Approximate values: calculated results with some random noise added.

Checked the approximate r2SCAN ΔE_seg (GaAs bulk → interface) for Cu_i at the In₀.₂₅Ga₀.₇₅As/GaAs(001) heterointerface (1.56×10¹⁴ per cm²) and got about -0.2 eV.
For the solute segregation energy ΔE_seg referenced to a bulk-like site in Si of the Ge/Si(110) heterojunction with Al on an interfacial Ge or Si site (1.59×10¹⁴ per cm²), approximate HSE06 yields -0.64 eV.
In the case of substitutional C on Ge or Si sites at the Si₀.₅Ge₀.₅/Ge(001) interface (1.55×10¹⁴ per cm²) (remark: the alloy is an ordered stand-in), the solute segregation energy ΔE_seg referenced to a bulk-like site in Ge from approximate HSE06 is about -0.20 eV.
Question: For S_As or S_P at the In₀.₅Al₀.₅As/InP(001) interface (0.72×10¹⁴ per cm²), what is the ΔE_seg (InP bulk → interface) in approximate r2SCAN? Answer: -0.03 eV.
Using approximate r2SCAN, we find that the ΔE_seg (In₀.₂₅Ga₀.₇₅As bulk → interface) for Mg_Ga or Mg_In at the In₀.₂₅Ga₀.₇₅As/GaAs(001) interface (0.78×10¹⁴ per cm²) is 0.10 eV.
